Surrogate-model predictions

## bromellite (BeO), interstitial H next to interstitial Li
estimated HSE06 results
binding energy (positive if they attract) (H_i(+1) + Li_i(+1) → H_i–Li_i(+2)): -0.64 eV

## α-quartz GeO2 (space group P3121), single Ge vacancy directly beside Ti at a site normally held by Ge
ML-predicted HSE06 results
binding energy (positive if they attract) (Fermi level at the conduction band's bottom): 0.83 eV

## wurtzite ZnO (space group P63mc), F on O's site next to Mo on Zn's site
surrogate HSE06 results
complex binding energy for total charge +2: -0.61 eV

## theta-Al2O3 (space group C2/m), sulfur atom occupying an oxygen site beside carbon replacing an oxygen atom
ML-predicted HSE06 results
energy gain upon C_O(-2) + S_O(0) → C_O–S_O(-2): 0.63 eV

## wurtzite GaN, Al atom occupying a Ga site next to a K interstitial
ML-estimated HSE06 results
binding energy with the Fermi level at the conduction band's bottom: 0.05 eV

## wurtzite AlN (space group P63mc), Y on Al's site next to interstitial Fe
ML-estimated HSE06 results
energy released by the reaction Y_Al(0) + Fe_i(+2) → Y_Al–Fe_i(+2): 0.37 eV

## orthorhombic Si2N2O, one Cl atom in place of a host O atom and interstitial H side by side
estimated HSE06 results
binding energy (attraction positive) for Cl_O(+1) + H_i(-1) → Cl_O–H_i(0): 1.89 eV

## 4H-SiC (space group P63mc), Cr_i-H_i complex
estimated HSE06 results
binding energy with pair and constituents neutral: 2.79 eV

## zinc-blende GaAs, Se occupying one As site directly beside Ge on the Ga sublattice
ML-predicted HSE06 results
Fermi-level-dependent binding energy at the conduction band's bottom: 0.07 eV

## Hf0.5Zr0.5O2 in hafnia's polar orthorhombic form, with Hf and Zr in alternate (001) planes, Te on the O sublattice paired with C occupying one Hf site at nearest-neighbour distance
ML-predicted HSE06 results
binding energy (positive if they attract) (between neutral defects): 2.72 eV

## β-Ga2O3, first-neighbour pair formed by the O interstitial and Na substituting for Ga
estimated HSE06 results
reaction energy gain for Na_Ga(-2) + O_i(+1) → Na_Ga–O_i(-1): 1.72 eV

## ZB InP, complex of an Ag atom occupying an In site and Se substituting for P
ML-estimated HSE06 results
association energy for Ag_In(-2) + Se_P(+1) → Ag_In–Se_P(-1): 0.89 eV